Machine-learned estimates follow: all values approximate what the named method would give, and none is a calculation or measurement. Some random noise has been added.

Density functional theory with ML-predicted r2SCAN puts the solute segregation energy (energy with the dopant at its preferred interface site less that with it in the semiconductor) for an interface between HfAl3 and Ge(110) containing interstitial Ni (remark: an idealized interface) at -2.4 eV.
ML-predicted r2SCAN predicts the interfacial segregation energy for Sb at a site normally held by Si at the SiGe(110) face beneath a layer of LaSn3 (remark: an idealized interface) to be -1.40 eV.
ML-predicted r2SCAN predicts the segregation energy (dopant energy at the best interface site minus that inside the semiconductor) for Al at a site normally held by Si at the interface between a-Zr0.9Al0.1O1.95 and Si(001) (remark: an idealized interface; a learned potential made the glass) to be about -0.44 eV.
Our ML-predicted r2SCAN estimate of the segregation energy (dopant energy at the best interface site minus that inside the semiconductor) for an interface between V4As3 and Si(111) containing an interstitial Ti atom (remark: an idealized interface) is -1.76 eV.
